Predictions of a model fitted to DFT for real and hypothetical materials (not first-principles results).

ML-r2SCAN+rVV10 run on Al0.62Ta0.22Zn0.16O1.64 glass (remark: a learned potential made the glass) finished: Young's modulus = 129 GPa
ML-r2SCAN+rVV10 run on ZnGaSbTe (R3m, #160), (10-14) surface finished: ionization energy = 4.98 eV
ML-r²SCAN run on AlTaO3 (C2/m, #12) (remark: without LO-TO splitting) finished: highest zone-center phonon frequency = 831 cm-1
ML-r2SCAN+rVV10 with HSE06 band edges run on Cu(001) on SiO2(110) (rutile structure) finished: electron barrier = 3.46 eV
ML-r²SCAN run on Sc8ZnC4 (C2/m, #12), neutral Va_C, C-rich conditions finished: formation energy = 1.68 eV
ML-r2SCAN+rVV10 with HSE06 band edges run on Immm LiC(101) on I-42d CuGaS2(110) finished: valence offset (film less substrate) = -2.48 eV
ML-r2SCAN+rVV10 run on amorphous Se56Zr31In13 oxide (remark: a learned potential made the glass) finished: formation energy = -2.00 eV/atom
ML-r²SCAN run on Pr2UO5 (C2/c) finished: formation energy = -3.61 eV/atom
ML-r²SCAN run on Cd6RhPt (P-31c, #163) finished: plasma frequency = 4.98 eV
ML-vdW-DF-cx run on MnSn3Se10 (C2/c, #15) finished: formation energy = -0.24 eV/atom
an ML model of a dielectric-dependent hybrid + SOC run on CaHf0.5Ti0.5O3/La0.5Y0.5Al0.5Sc0.5O3 on YAl0.25Lu0.75O3(001) (remark: this method failed a lab check) finished: electron barrier from the first layer into the second = 1.85 eV
ML-r2SCAN with HSE06 band edges run on BaWTeO5F2 (P2_1/c, #14), Va_F (remark: further charges may be stable) finished: transition level above valence band (+1/0) = 3.48 eV
ML-r2SCAN, quasi-harmonic to first order run on ordered ZnSe0.5Te0.5 (P-4m2, #115) finished: mean linear thermal expansion at 300 K by r2SCAN = 8.3 10⁻⁶/K
an ML model of a dielectric-dependent hybrid + SOC run on Ba0.5Pb0.5Hf0.25Ti0.75O3/PbZr0.5Ti0.5O3 on BaHf0.75Ti0.25O3(001) (remark: this method failed a lab check) finished: electron barrier from the first layer into the second = 0.71 eV
ML-r²SCAN run on PuNiCoSi (F-43m, #216) finished: mean linear thermal expansion at 300 K = 12.8 ppm/K
ML-HSE06 + SOC run on ZnSe0.75Te0.25/In0.0625Al0.9375P heterojunction on a (110) InP substrate (remark: this method failed a lab check) finished: electron barrier from the first layer into the second = -0.05 eV